Predictions of a model fitted to DFT for materials that may not exist

formula  symmetry  case  functional  remark  result
CoAl(110) on PdSi(111) (MnP structure)  -  -  ML-r2SCAN+rVV10  this method failed a lab check  separation work 3.08 J m⁻²
BaGe2O5  Pbam  at 300 K  ML-DFT-r2SCAN  -  isotope-pure lattice thermal conductivity (LTC) 7.6 W/mK
K2Mg2Be3Cl6F6  P-1  fluorine-on-beryllium antisite (F_{Be})  ML-DD-RSH-CAM  further charges may be stable  (0/-1) level relative to the valence band maximum 3.92 eV
NiCoF4  Cmmm  -  ML-DFT-HSE06  -  optical permittivity ε_opt 2.41
PbBi2O4  Cm  -  ML-DFT-r2SCAN  without LO-TO splitting  top zone-centre optical mode 552 1/cm
TiCuGa2  P63/mcm  -  ML-DFT-r2SCAN  -  bulk modulus B 130 GPa
CsCeAgS3  Cmcm  -  ML-DFT-r2SCAN  -  optical permittivity ε_opt 6.27
AgCrF6  C2/m  -  ML-r2SCAN+rVV10  -  estimated energy band gap 0.36 eV